Machine-learning estimates, not calculations

surrogate r2SCAN+rVV10 gives Fm-3m ZrO2(111) on I41/amd LuVO4(100) a work of separation of 1.3 J/m2.
surrogate r2SCAN+rVV10 predicts that hexagonal MnSb(10-10) on a rhombohedral AlF3(11-20) substrate (remark: this method failed a lab check: work of separation) has a work of separation of 0.4 J/m2.
surrogate r2SCAN+rVV10 predicts that hexagonal NdGa2(0001) on a monoclinic Ta2Te3(20-1) substrate has a work of separation of 1.5 J/m2.
surrogate r2SCAN+rVV10 predicts that hexagonal Hf(10-10) on an α-Mg3Sb2(01-11) substrate (remark: this method failed a lab check: work of separation) has a work of separation of 1.9 J/m2.
surrogate r2SCAN+rVV10 predicts that Pm-3n Nb3Te(100) on Pnma GdScO3(100) (remark: this method failed a lab check: work of separation) has a work of separation of 1.9 J/m2.
surrogate r2SCAN+rVV10 gives tetragonal PdHg(101) on an orthorhombic AuSn4(110) substrate a work of separation of 1.5 J/m2.
surrogate r2SCAN+rVV10 predicts that cubic Laves phase YNi2(110) on a cubic AlSb(110) substrate (remark: this method failed a lab check: work of separation) has a work of separation of 2.6 J/m2.
surrogate r2SCAN+rVV10 predicts that orthorhombic SrSn(001) on a CrB-type NiB(110) substrate has a work of separation of 1.9 J/m2.
surrogate r2SCAN+rVV10 predicts that L21 Co2FeAl(100) on an orthorhombic YSi(001) substrate has a work of separation of 3.5 J/m2.
surrogate r2SCAN+rVV10 predicts that the Pt3Sn(111)–diamond-type C(001) interface (remark: this method failed its lab check) has a work of separation of 3.1 J/m2.
surrogate r2SCAN+rVV10 gives rhombohedral LiPb(01-12) on a hexagonal ZnO(11-20) substrate (remark: this method failed a lab check: work of separation) a work of separation of 1 J/m2.
surrogate r2SCAN+rVV10 predicts that TiSi2(001) (Fddd) on a cubic SrCl2(111) substrate (remark: this method failed a lab check: work of separation) has a work of separation of 0.9 J/m2.
surrogate r2SCAN+rVV10 gives rhombohedral NdAlO3(01-12) on a cubic MgSe(100) substrate a work of separation of 1.1 J/m2.
surrogate r2SCAN+rVV10 predicts that hexagonal Ti2AlC(0001) on a tetragonal Ba2ZnN2(001) substrate (remark: this method failed a lab check: work of separation) has a work of separation of 1.1 J/m2.
surrogate r2SCAN+rVV10 predicts that cubic Laves phase YNi2(111) on a cubic MgS(100) substrate (remark: this method failed a lab check: work of separation) has a work of separation of 1.4 J/m2.
surrogate r2SCAN+rVV10 predicts that fcc Pd(100) on a hexagonal NbAu2(10-10) substrate has a work of separation of 5.4 J/m2.